compound & theory & remark & result \\
\hline
In0.4375Ga0.5625As0.3125P0.6875/Al0.75Ga0.25Sb, pseudomorphic on InAs(001) & ML-HSE06+SOC & this method failed a lab check & E_c(Al0.75Ga0.25Sb) - E_c(In0.4375Ga0.5625As0.3125P0.6875) 1.00 eV \\
Zn0.3125Mg0.6875Se/In0.6875Ga0.3125As0.5P0.5, pseudomorphic on InP(001) & ML-HSE06+SOC & this method failed a lab check & E_c(In0.6875Ga0.3125As0.5P0.5) - E_c(Zn0.3125Mg0.6875Se) -0.76 eV \\
GaSb/Al0.75Ga0.25Sb, pseudomorphic on InAs(001) & ML-HSE06+SOC & this method failed a lab check & E_c(Al0.75Ga0.25Sb) - E_c(GaSb) 0.38 eV \\
MgS/Si0.875Ge0.125, pseudomorphic on GaAs(001) & ML-HSE06+SOC & this method failed a lab check & E_c(Si0.875Ge0.125) - E_c(MgS) -0.83 eV \\
Al0.25Ga0.75As/In0.5Al0.3125Ga0.1875As0.8125P0.1875, pseudomorphic on GaAs(001) & ML-HSE06+SOC & this method failed a lab check & E_c(In0.5Al0.3125Ga0.1875As0.8125P0.1875) - E_c(Al0.25Ga0.75As) -0.19 eV \\
Si0.5625Ge0.4375/Si0.9375Ge0.0625, pseudomorphic on GaAs(110) & ML-HSE06+SOC & this method failed a lab check & E_c(Si0.9375Ge0.0625) - E_c(Si0.5625Ge0.4375) -0.23 eV \\
In0.1875Al0.8125P/Si0.6875Ge0.3125 on GaAs(110) & ML-HSE06+SOC & this method failed a lab check & E_c(Si0.6875Ge0.3125) - E_c(In0.1875Al0.8125P) -0.15 eV \\
Al0.125Ga0.875As0.375Sb0.625/Si0.5Ge0.5 on GaAs(110) & ML-HSE06+SOC & this method failed a lab check & E_c(Si0.5Ge0.5) - E_c(Al0.125Ga0.875As0.375Sb0.625) -0.06 eV \\